Learned estimates of DFT results for real and hypothetical materials (not first-principles results)

[ML-RPBE] Rb3U8S12 (P2/m), (001) surface: adsorption energy of H2O by RPBE = -0.44 eV
[an ML model of a dielectric-dependent hybrid+SOC] Y0.5Bi0.5ScO3/SrZr0.25Ti0.75O3 on LaGa0.25Sc0.75O3(001) (remark: this method failed a lab check): electron barrier from the first layer into the second = -1.29 eV
[ML-r2SCAN] monoclinic In2Sr3Zn4 (C2/m, monoclinic): plasma frequency = 3.63 eV
[ML-r2SCAN] amorphous Ti13.6Bi12.2Nb8.2O66 (remark: a learned potential made the glass): static dielectric constant = 30.2
[ML-r2SCAN+rVV10 with HSE06 band edges] Sr2GaAlSe5 (Cmc21), F on Se's site (remark: further charges may be stable): transition level above valence band (+1/0) = 2.18 eV
[ML-r2SCAN+rVV10] Rb4Au6Se3S2 (P31m): shear modulus = 7.3 GPa
[ML-HSE06] Dy2Ti2O7 (C2/m), (010) surface, from the bulk band edges (remark: 4f levels left out): ionization potential = 6.70 eV
[ML-RPBE] monoclinic Ni2Te3Y (P21/m, monoclinic), (0 0 1) surface plane: adsorption energy of OH by RPBE = 0.87 eV
[ML-r2SCAN] BeVSiC (Fd-3m): shear modulus = 91 GPa
[ML-PBEsol+SOC] orthorhombic Ac3In11 (Immm, orthorhombic): resistivity at 300 K = 45.8 μΩ cm
[ML-PBEsol] Sr2NiPdIn4 (Amm2): shear modulus = 28.0 GPa
[ML-r2SCAN+rVV10 with HSE06 band edges] Pnma SrRuO3(010) on P212121 Ag2GeO3(001) (remark: this method failed a lab check): electron barrier = 0.05 eV
[ML-r2SCAN+rVV10] amorphous As20Ge27Se53 (remark: a learned potential made the glass): density = 4.42 g/cm³
[ML-r2SCAN+U] triclinic Ba4CaMnO12Os2 (P1, triclinic): formation energy = -2.48 eV per atom
[ML-r2SCAN+rVV10] monoclinic C12H14AgF6N6Sb (C2/c, monoclinic): mean linear thermal expansion at 300 K = 19.3 ppm/K
[ML-r2SCAN] rhombohedral CaO2Zn (R-3m, rhombohedral), neutral point defect V_Ca, μ_Ca at the Ca-rich limit: formation energy = 8.52 eV
[ML-r2SCAN] tetragonal Cd2Cu2Fe8ScZr5 (I-42d, tetragonal), (1 0 2) surface plane: adsorption energy of N by r2SCAN = -2.50 eV
[ML-r2SCAN] HfPd4Ag (F-43m), Ag and Pd on each other's sites, charge: 0: energy to exchange two nearby atoms = 0.41 eV
[ML-r2SCAN+U] monoclinic F6Mn2Mo (C2/m, monoclinic): shear modulus = 20.4 GPa
[ML-r2SCAN] rhombohedral Ge2V2Zr (R-3m, rhombohedral), (01-15) surface plane: work function = 4.34 eV
[ML-r2SCAN] rhombohedral Au3H4MnNS6 (R3, rhombohedral): hole mass = 2.48 m_e
[ML-r2SCAN+rVV10] tetragonal Ag2MgS4Sn (I-42m, tetragonal) (remark: without LO-TO splitting): highest zone-center phonon frequency = 365 cm⁻¹
[ML-r2SCAN] CaTaCuBiO6 (C2/m): predicted band gap = 1.30 eV
[ML-HSE06+SOC] InAs/In0.5Ga0.5As on InAs(001) (remark: this method failed a lab check): electron barrier from the first layer into the second = 0.09 eV